Estimated by a model fitted to DFT

Crystal	Functional	Remark	Result
orthorhombic yttrium borate (100)/trigonal calcium magnesium nitride (101̄1)	ML-predicted r2SCAN+rVV10	-	work per unit area to separate the interface into two free surfaces 1.31 J/m^2
Hf-terminated hafnium diboride (0001) with a platinum (001) overlayer	ML-predicted r2SCAN+rVV10	this method has passed no lab check, and failed one on pairs that react	reversible work per unit area to separate the interface into two free surfaces 6.98 J/m^2
P-4m2 AlInAs2(100) [zincblende (110)] on P63mc InN(11-20)	ML-predicted r2SCAN+rVV10	-	work per unit area to separate the interface into two free surfaces 1.59 J/m^2
titanium disilicide (010) (Cmcm)/cubic sodium fluoride (100)	ML-predicted r2SCAN+rVV10	this method failed a lab check: work of separation	work per unit area to separate the interface into two free surfaces 0.57 J/m^2
monoclinic niobium diarsenide (001)/orthorhombic scandium monosilicide (010)	ML-predicted r2SCAN+rVV10	-	work per unit area to separate the interface into two free surfaces 2.3 J/m^2
trigonal titanium ditelluride (0001)/tetragonal CuMnAs (001)	ML-predicted r2SCAN+rVV10	-	work per unit area to separate the interface into two free surfaces 1.31 J/m^2
niobium pentoxide (100) with a calcium (001) overlayer	ML-predicted r2SCAN+rVV10	this method failed a lab check: a work of adhesion's change between two substrates	reversible work per unit area to separate the interface into two free surfaces 2.65 J/m^2
P63/mmc Hf(0001) on P-3m1 SrMg2Sb2(0001)	ML-predicted r2SCAN+rVV10	this method failed a lab check: work of separation	work per unit area to separate the interface into two free surfaces 1.62 J/m^2
tetragonal platinum manganese (110)/cubic protactinium nitride (111)	ML-predicted r2SCAN+rVV10	-	work per unit area to separate the interface into two free surfaces 3.53 J/m^2
hexagonal thulium (0001)/rhombohedral NaRhO₂ (101̄4)	ML-predicted r2SCAN+rVV10	this method failed a lab check: work of separation	work per unit area to separate the interface into two free surfaces 3.76 J/m^2
tetragonal Ti₅Se₄ (100)/cubic copper(I) iodide (110)	ML-predicted r2SCAN+rVV10	this method failed a lab check: work of separation	work per unit area to separate the interface into two free surfaces 0.3 J/m^2
magnesium fluoride (100) with a tin (100) overlayer	ML-predicted r2SCAN+rVV10	this method failed a lab check: a work of adhesion's change between two substrates	reversible work per unit area to separate the interface into two free surfaces 0.27 J/m^2